At the ML-r²SCAN with HSE06's shift level, amorphous Zr53Hf31As12Ti4 oxide (remark: a learned potential made the glass; this method failed a lab check) shows a predicted Tauc gap of 4.7 eV.
According to ML-r²SCAN with HSE06's shift, a-Si$_{34}$Te$_{49}$S$_{17}$ (at.%) (remark: a learned potential made the glass; this method failed a lab check) has a predicted Tauc gap of 1.4 eV.
At the ML-r²SCAN with HSE06's shift level, a-Si$_{0.88}$Al$_{0.12}$O$_{0.38}$N$_{1.04}$ (remark: a learned potential made the glass; this method failed a lab check) shows a predicted Tauc gap of 4.9 eV.
At the ML-r²SCAN with HSE06's shift level, amorphous B45Cr36Ca19 oxide (remark: a learned potential made the glass; this method failed a lab check) shows a predicted Tauc gap of 4.0 eV.
At the ML-r²SCAN with HSE06's shift level, a-Al$_{2}$O$_{3}$–TiO$_{2}$–Li$_{2}$O (77.1 mol% Al$_{2}$O$_{3}$, 16.5 mol% TiO$_{2}$, 6.4 mol% Li$_{2}$O) (remark: a learned potential made the glass; this method failed a lab check) shows a predicted Tauc gap of 4.4 eV.
At the ML-r²SCAN with HSE06's shift level, amorphous Ge27Si4Te49Se20 (remark: a learned potential made the glass; this method failed a lab check) shows a predicted Tauc gap of 0.8 eV.
At the ML-r²SCAN with HSE06's shift level, amorphous Y50Al29Ti21 oxide (remark: a learned potential made the glass; this method failed a lab check) shows a predicted Tauc gap of 4.6 eV.
At the ML-r²SCAN with HSE06's shift level, a-Ti$_{0.47}$Bi$_{0.33}$P$_{0.2}$O$_{1.5}$N$_{0.29}$ (remark: a learned potential made the glass; this method failed a lab check) shows a predicted Tauc gap of 3.4 eV.